Estimated by a model fitted to DFT

monoclinic HfO2, 1NN complex of an interstitial C atom with one Lu atom in place of a host Hf atom by ML-estimated HSE06 → binding energy evaluated at mid-gap 1.19 eV
SiC, Re atom at an interstitial site, q = +1, 3C by ML-HSE06 → migration energy 2.31 eV
θ-Al2O3 (C2/m), B at an Al site next to Mg on the Al site by ML-predicted HSE06 (remark: shallow levels aren't counted) → ε(+1/0) above the valence band maximum 0.26 eV